Approximate values: calculated results with some random noise added.

As for the $\mathrm{V_{O}}$-$\mathrm{Hf_{Y}}$ associate in bixbyite yttrium sesquioxide, the lowest obtained energy ΔE$_{min}$ at 4.47 Å defect spacing and charge +3, measured from the closest-pair configuration with approximate DFT (r2SCAN) comes out at -0.11 eV.
Property: VBO (β-Al$_{0.25}$Ga$_{1.75}$O$_{3}$ relative to β-Al$_{0.75}$In$_{0.5}$Ga$_{0.75}$O$_{3}$); system: the β-Al$_{0.25}$Ga$_{1.75}$O$_{3}$/β-Al$_{0.75}$In$_{0.5}$Ga$_{0.75}$O$_{3}$ heterojunction, coherently strained to (010)-oriented β-Ga$_{2}$O$_{3}$ (remark: this method failed a lab check: barrier for holes); approximate dielectric-dependent hybrid + SOC value: about -0.12 eV.
With approximate hybrid DFT (HSE06), the shift of the VBO and CBO (Al$_{0.5}$Ga$_{0.5}$As − GaAs) for Sb in place of As at the interface of Al0.5Ga0.5As on GaAs(001) (1.56×10¹⁴ per cm²) is 0.0 eV.
When H_i at the Al$_{0.25}$Ga$_{0.75}$N/GaN(0001) heterointerface (sheet concentration of 2.85×10¹⁴ atoms/cm²) is treated with approximate hybrid DFT (HSE06), the interstitial site energy at the interface, referenced to the main interface site is 0.00 eV.
For a system consisting of Al on Si's site next to C on O's site in α-quartz SiO2 (P3221) (remark: Al_Si–C_O(0) has rearranged away from the named sites), the approximate PBE0 charge-state transition level (+/0) referenced to the VBM is about 3.89 eV.
The approximate hybrid DFT (HSE06) metastable charge-state transition level (0/-) under the CBM for the $\mathrm{Y_{Zr}}$-$\mathrm{Y_{Zr}}$ associate in ordered Hf$_{0.5}$Zr$_{0.5}$O$_{2}$ (Pc, long-range-ordered alloy) is 4.1 eV.
Property: E$_{b}$ (neutral defects, energy cost of separating the pair); system: Mg on Zr's site next to Sr on Zr's site in monoclinic ZrO2 (P21/c) (remark: the host may rearrange around Mg_Zr–Sr_Zr(0); the host may rearrange around Sr_Zr(0)); approximate hybrid DFT (HSE06) value: about 1.01 eV.
If approximate hybrid DFT (HSE06) is used for Ga on Zn's site next to Hf on In's site in InGaZnO4 (P2/m, an ordered alloy), the resulting E$_{b}$ (neutral defects, energy cost of separating the pair) is about 0.89 eV.
Going by approximate DFT (r2SCAN), the segregation energy relative to bulk silicon for the Si$_{0.75}$Ge$_{0.25}$/Si(001) heterostructure with an interfacial Ge or Si atom replaced by S (sheet concentration of 1.69×10¹⁴ atoms/cm²) (remark: the alloy is an ordered stand-in) should be -0.10 eV.
Checked the approximate r2SCAN with HSE06 band edges hole barrier height for 6H-SiC(000$\bar{1}$) covered by MgB$_{2}$ (remark: this method failed its lab check) and got about 1.9 eV.
Within the approximate DFT (r2SCAN) approximation, the migration energy barrier E$_{m}$ parallel to the (0 0 1) plane for La migration by the interstitial mechanism in WSe2 (P63/mmc, bulk 2H, charge +3) (remark: r2SCAN's barrier changed by -0.38 eV from the smaller supercell to the larger, so it may not be converged in the cell's size) takes the value 1.81 eV.
Approximate hybrid DFT (HSE06) charge-state transition level (0/-) referenced to the VBM for $\mathrm{Nb_{Zr}}$ in monoclinic zirconium(IV) oxide: about 4.62 eV.
The approximate hybrid DFT (HSE06) data give the E$_{b}$ (neutral defects, energy cost of separating the pair) for the $\mathrm{S_{N}}$-$\mathrm{S_{N}}$ associate in hexagonal gallium mononitride as -0.05 eV.
Approximate r2SCAN+rVV10 with HSE06 band edges puts the hole barrier height for the Ir(100)/1L SnO contact (remark: this method failed a lab check: a barrier's change between two contacts, against spectra) at 1.72 eV.
The approximate DFT (r2SCAN) value of the W$_{sep}$ (unrelaxed) for an Os$_{3}$V/a-SiO$_{2}$ stack (remark: a learned potential made the glass) is about 1.6 J/m^2.
